According to ML-r2SCAN, MnCoGa2 (R-3m) has a plasma frequency of 3.97 eV.
At the ML-r²SCAN+D4 level, Co3Sn2SeS (P-4) shows an elastic shear modulus of 61 GPa.
At the ML-HSE06+SOC level, the interface of In0.5Al0.5As with Cd0.5Mg0.5S0.4375Se0.5625, pseudomorphic on GaAs(001) (remark: this method failed a lab check) shows a ΔE_c (Cd0.5Mg0.5S0.4375Se0.5625 relative to In0.5Al0.5As) of -0.31 eV.
According to ML-r2SCAN, amorphous Si32.9Mg8.2O28.2N30.6 (remark: a learned potential made the glass) has a total dielectric constant (electronic + ionic) of 7.7.